Approximate values: calculated results with some random noise added.

Evaluating the E_seg relative to the bulk for Se_Si in the film at the a-Ti0.50Si0.50/Si interface (sample 10, site 9, neighbors: 5 Ti, 1 Si) with approximate HSE06 + SOC gives about -1.81 eV.
System: Al for Si in plane 5 (site 3, with 4 Si as neighbours) at a contact of amorphous Ti0.50Si0.50 on Si, wide sample 3; functional: approximate r2SCAN (Ansatz, on VASP's structure); E_seg relative to the bulk: -0.66 eV.
Note that the approximate r2SCAN (Ansatz, on VASP's structure, spin orbit: False) E_seg relative to the bulk for silicon contacted by amorphous Zr0.50Si0.50 (sample 2) with Sn in place of Si at site 1 of plane 4 (4 neighboring Si atoms) is -0.02 eV.
For reference, the approximate r2SCAN (VASP, relaxed) E_seg relative to the bulk for silicon contacted by amorphous Hf0.50Si0.50 (sample 1) with Sb in place of Si at site 2 of plane 4 (4 neighboring Si atoms) is about -0.41 eV.
According to approximate r2SCAN (VASP, relaxed), the E_seg relative to the bulk for Se for Ge in the film (site 3, with 4 Ti and 2 Si as neighbours) at a contact of amorphous Ti0.50(Si,Ge)0.50 on Si0.5Ge0.5, sample 22 equals about -2.4 eV.
According to approximate r2SCAN (Ansatz, on VASP's structure), the E_seg relative to the bulk for silicon contacted by amorphous Ti0.33Si0.67 (sample 4) with In in place of Si at site 2 of plane 2 (4 neighboring Si atoms) equals -0.86 eV.
